ML-r2SCAN meta-GGA gives the crystalline OsW–a-ZrO₂ interface, with 2 interfacial O atoms per nm² (remark: a learned potential made the glass; this method failed a lab check) an effective work function of 4.4 eV.

ML-r2SCAN meta-GGA gives CoRe on amorphous HfO2 (remark: a learned potential made the glass; this method failed a lab check) an effective work function of 4.3 eV.

ML-r2SCAN meta-GGA gives LuSn on amorphous HfO2 (remark: a learned potential made the glass; this method failed a lab check) an effective work function of 3.3 eV.

ML-r2SCAN meta-GGA predicts that the RuIr–a-Al₂O₃ interface (remark: a learned potential made the glass; this method failed a lab check) has an effective work function of 4.7 eV.

ML-r2SCAN meta-GGA predicts that the crystalline PbTi–a-Al₂O₃ interface, with 7 interfacial O atoms per nm² (remark: a learned potential made the glass; this method failed a lab check) has an effective work function of 4.5 eV.

ML-r2SCAN meta-GGA predicts that the crystalline Pb₃TiC₄–a-Al₂O₃ interface, with 2 interfacial O atoms per nm² (remark: a learned potential made the glass; this method failed a lab check) has an effective work function of 4.1 eV.

ML-r2SCAN meta-GGA predicts that VTa on amorphous ZrO2 (remark: a learned potential made the glass; this method failed a lab check) has an effective work function of 3.9 eV.

ML-r2SCAN meta-GGA predicts that Fe3Ir on amorphous Al2O3 with 4.5 O/nm² between them (remark: a learned potential made the glass; this method failed a lab check) has an effective work function of 5.3 eV.

ML-r2SCAN meta-GGA predicts that crystalline Ti3WN4 on amorphous HfO2 (remark: a learned potential made the glass; this method failed a lab check) has an effective work function of 3.7 eV.

ML-r2SCAN meta-GGA gives the crystalline HfTiN₂–a-ZrO₂ interface, with 4.5 interfacial O atoms per nm² (remark: a learned potential made the glass; this method failed a lab check) an effective work function of 4.3 eV.

ML-r2SCAN meta-GGA predicts that the GaV–a-HfO₂ interface, with 4.5 interfacial O atoms per nm² (remark: a learned potential made the glass; this method failed a lab check) has an effective work function of 4.4 eV.

ML-r2SCAN meta-GGA predicts that the MgIn–a-Al₂O₃ interface (remark: a learned potential made the glass; this method failed a lab check) has an effective work function of 3.5 eV.

ML-r2SCAN meta-GGA gives the InAl–a-HfSiO₄ interface (remark: a learned potential made the glass; this method failed a lab check) an effective work function of 4.1 eV.

ML-r2SCAN meta-GGA gives the NbRe–a-Al₂O₃ interface (remark: a learned potential made the glass; this method failed a lab check) an effective work function of 3.9 eV.

ML-r2SCAN meta-GGA gives the crystalline Hf₃Nb–a-Al₂O₃ interface (remark: a learned potential made the glass; this method failed a lab check) an effective work function of 3.7 eV.

ML-r2SCAN meta-GGA gives the Sr₃Fe–a-HfO₂ interface (remark: a learned potential made the glass; this method failed a lab check) an effective work function of 3.2 eV.

ML-r2SCAN meta-GGA gives crystalline RuN on amorphous Al2O3 (remark: a learned potential made the glass; this method failed a lab check) an effective work function of 4.3 eV.

ML-r2SCAN meta-GGA predicts that the TaTi–a-Al₂O₃ interface, with 4.5 interfacial O atoms per nm² (remark: a learned potential made the glass; this method failed a lab check) has an effective work function of 3.9 eV.

ML-r2SCAN meta-GGA gives the Co₃Mo–a-HfO₂ interface (remark: a learned potential made the glass; this method failed a lab check) an effective work function of 4.2 eV.

ML-r2SCAN meta-GGA predicts that the Ba₃Rh–a-HfSiO₄ interface, with 7 interfacial O atoms per nm² (remark: a learned potential made the glass; this method failed a lab check) has an effective work function of 3.6 eV.

ML-r2SCAN meta-GGA gives crystalline PtRe on amorphous HfO2 (remark: a learned potential made the glass; this method failed a lab check) an effective work function of 4.8 eV.

ML-r2SCAN meta-GGA gives the RhSr–a-ZrO₂ interface (remark: a learned potential made the glass; this method failed a lab check) an effective work function of 3.6 eV.

ML-r2SCAN meta-GGA gives the crystalline W₃TiN₄–a-Al₂O₃ interface, with 2 interfacial O atoms per nm² (remark: a learned potential made the glass; this method failed a lab check) an effective work function of 4.2 eV.

ML-r2SCAN meta-GGA gives the Hf₃Pd–a-Al₂O₃ interface (remark: a learned potential made the glass; this method failed a lab check) an effective work function of 3.7 eV.

ML-r2SCAN meta-GGA predicts that the largely disordered PdTi–a-HfO₂ interface, with 7 interfacial O atoms per nm² (remark: a learned potential made the glass; this method failed a lab check) has an effective work function of 4.0 eV.

ML-r2SCAN meta-GGA gives the Be₃W–a-ZrO₂ interface (remark: a learned potential made the glass; this method failed a lab check) an effective work function of 3.8 eV.

ML-r2SCAN meta-GGA gives the AgSi₃–a-HfO₂ interface (remark: a learned potential made the glass; this method failed a lab check) an effective work function of 3.7 eV.

ML-r2SCAN meta-GGA gives SrSb on amorphous HfO2 (remark: a learned potential made the glass; this method failed a lab check) an effective work function of 3.5 eV.

ML-r2SCAN meta-GGA gives the AuCa–a-HfO₂ interface, with 2 interfacial O atoms per nm² (remark: a learned potential made the glass; this method failed a lab check) an effective work function of 3.5 eV.

ML-r2SCAN meta-GGA predicts that the AlCr–a-ZrO₂ interface (remark: a learned potential made the glass; this method failed a lab check) has an effective work function of 3.7 eV.

ML-r2SCAN meta-GGA predicts that the TaPt–a-HfO₂ interface (remark: a learned potential made the glass; this method failed a lab check) has an effective work function of 4.0 eV.

ML-r2SCAN meta-GGA gives MgMo on amorphous HfSiO4 (remark: a learned potential made the glass; this method failed a lab check) an effective work function of 3.7 eV.